Within ML-r²SCAN shifted to the HSE06 gap, AgAl5Se4S4 (P-42m) is found to have a birefringence Δn at 589 nm of 0.04.
Within ML-r²SCAN+U shifted to the HSE06 gap, V3NiAsWO13 (P1) is found to have a birefringence Δn at 589 nm of 0.12.
Within ML-r²SCAN+rVV10 shifted to the HSE06 gap, (Li3O)NO3 (Pna21) is found to have a birefringence Δn at 589 nm of 0.05.
BaGaNbO5 (P21/c) was studied in ML-r²SCAN shifted to the HSE06 gap, where its birefringence Δn at 589 nm equals 0.05.
CdPbI2BrCl (Cmcm) was studied in ML-r²SCAN+rVV10 shifted to the HSE06 gap, where its birefringence Δn at 589 nm equals 0.14.
Y3TaO7 (Cmcm) was studied in ML-r²SCAN shifted to the HSE06 gap, where its birefringence Δn at 589 nm equals 0.04.
Within ML-r²SCAN shifted to the HSE06 gap, Ca2SiO3Cl2 (I4/m) is found to have a birefringence Δn at 589 nm of 0.011.
Bi5O4(TeO3)2Cl3 (C2/m) was studied in ML-r²SCAN shifted to the HSE06 gap, where its birefringence Δn at 589 nm equals 0.12.
ordered Sc2Te0.5S2.5 (C2/m) was studied in ML-r²SCAN shifted to the HSE06 gap, where its birefringence Δn at 589 nm equals 0.4.
Within ML-r²SCAN+rVV10 shifted to the HSE06 gap, C4H2N5AlS (P21/c) is found to have a birefringence Δn at 589 nm of 0.4.
Al2CrGeCl6 (P4/mmm) was studied in ML-r²SCAN+rVV10 shifted to the HSE06 gap, where its birefringence Δn at 589 nm equals 0.11.
RaCd2V2O8 (R-3) was studied in ML-r²SCAN+U shifted to the HSE06 gap, where its birefringence Δn at 589 nm equals 0.025.